{"compound": "ordered LaYNi₂Te₂.₅Se₂.₅", "space_group": "Cmcm", "method": "ML-r2SCAN+rVV10", "formation energy [eV/atom]": -1.22}
{"compound": "Lu₂VPbS₉ (110) surface", "space_group": "P4/mmm", "method": "ML-r2SCAN+D4", "work function [eV]": 4.89}
{"compound": "InSbO₃", "space_group": "R3m", "method": "ML-r2SCANh", "static dielectric constant": 8.8}
{"compound": "amorphous Si51Hf35Mo14 oxide", "method": "ML-r2SCAN with HSE06's shift", "remark": "a learned potential made the glass; this method failed a lab check", "estimated Tauc gap [eV]": 4.33}
{"compound": "Sc3InO6", "space_group": "R-3", "system": "interstitial H", "method": "an ML model of the study of a defect (r2SCAN, against HSE06's band edges)", "remark": "further charges may be stable", "defect's formation energy in mid-gap, under the growth that favours it [eV]": 1.09}
{"compound": "P4/nmm BiOI(001) on C2/m Zn2V2O7(110)", "method": "ML-r2SCAN+rVV10 with HSE06 band edges", "valence offset (film less substrate) [eV]": 1.18}
{"compound": "K₂LiVF₆ (111) surface", "space_group": "Fm-3m", "system": "from the bulk band edges", "method": "ML-HSE06 hybrid DFT", "ionization energy [eV]": 5.06}
{"compound": "K₉CdI₂Cl₉", "space_group": "C2/m", "method": "ML-r2SCAN+rVV10", "shear modulus [GPa]": 9.3}
{"compound": "NaYO₂ (sodium yttrium oxide)", "space_group": "C2/c", "system": "Ca on the Y site", "method": "ML-HSE06 hybrid DFT", "remark": "further charges may be stable", "transition level above valence band (+1/0) [eV]": 0.39}
{"compound": "amorphous In78Sn11Al11 oxynitride with 50% N", "method": "ML-r2SCAN+rVV10", "remark": "a learned potential made the glass", "Young's modulus [GPa]": 111}
{"compound": "Na₄AlNH₄", "space_group": "P4/mmm", "method": "ML-HSE06 hybrid DFT", "estimated band gap [eV]": 2.02}
{"compound": "CdAl2Te4", "space_group": "I-4", "system": "In on Cd's site", "method": "ML-r2SCAN+rVV10 with HSE06 band edges", "remark": "further charges may be stable", "transition level above valence band (0/-1) [eV]": 1.92}